Surrogate-model predictions

We ran estimated hybrid DFT (HSE06) on Bi on C's site next to P on Si's site in 4H-SiC [P63mc] (remark: shallow levels aren't counted) and found that its transition level above valence band (+2/0) is 1.89 eV. We ran ML-estimated hybrid DFT (HSE06) on a defect pair of Al-site Zr and Cu in an interstitial position (Zr_Al–Cuᵢ) in alpha-Al₂O₃ [#167] and found that its binding energy (positive if they attract) (Zr_Al(+1) + Cu_i(+2) → Zr_Al–Cu_i(+3)) is -0.69 eV. When a defect pair of H in an interstitial position and Ni in an interstitial position (Hᵢ–Niᵢ) in MgO (magnesium oxide) [#225] is calculated with surrogate hybrid DFT (HSE06), the binding energy (positive if they attract) (H_i(+1) + Ni_i(0) → H_i–Ni_i(+1)) is 0.82 eV. We ran surrogate DFT (r2SCAN) on Sᵢ migration in ZrO₂ (zirconium oxide) [#137] (tetragonal, neutral charge state) and found that its migration barrier is 0.97 eV. When Cu on Si's site next to a vacancy of O in α-quartz SiO2 [P3221] is calculated with ML-estimated hybrid DFT (HSE06), the binding energy (positive if they attract) (between neutral defects) is 5.26 eV. We ran ML-estimated hybrid DFT (HSE06) on Pdᵢ migration in InGaAs₂ (indium gallium arsenide) [#115] (ordered zinc-blende, 1+ charge state) and found that its migration barrier is 0.29 eV. When a defect pair of O-site Se and a Zr monovacancy (Se_O–V_Zr) in HfZrO₄ (hafnium zirconium oxide) [#7] (an ordered alloy) is calculated with estimated hybrid DFT (HSE06) (remark: shallow levels aren't counted), the transition level above valence band (+4/+2) is 1.63 eV. We ran surrogate hybrid DFT (HSE06) on Zn on Si's site next to interstitial vanadium (V, which isn't a vacancy) in diamond cubic Si [Fd-3m] (remark: shallow levels aren't counted) and found that its transition level above valence band (+1/0) is 0.44 eV. We ran ML-estimated hybrid DFT (HSE06) on a defect pair of N-site Te and K in an interstitial position (Te_N–Kᵢ) in sinoite (Si₂N₂O) and found that its binding energy (positive if they attract) (Te_N(-1) + K_i(+1) → Te_N–K_i(0)) is 1.49 eV. When Mg on Hf's site next to interstitial Ni in HfO2 [Pca21] is calculated with ML-predicted hybrid DFT (HSE06) (remark: shallow levels aren't counted), the transition level above valence band (0/-1) is 2.88 eV. When a defect pair of Al-site B and As-site S (B_Al–S_As) in cubic AlAs is calculated with surrogate hybrid DFT (HSE06), the binding energy (positive if they attract) (between neutral defects) is -0.07 eV. When a defect pair of Ge-site Na and O-site S (Na_Ge–S_O) in argutite (GeO₂) is calculated with ML-predicted hybrid DFT (HSE06) (remark: shallow levels aren't counted), the transition level above valence band (+4/+3) is 0.86 eV.